ML estimates for possibly hypothetical materials:

ML-DFT (r2SCAN) run on TaCd₂B₃MoIr [#194] finished: colour parameter L* = 76.4
ML-r²SCAN shifted to the HSE06 gap run on K₂PaNbO₆ [#225] finished: predicted absorption edge offset above Eg = 0.268 eV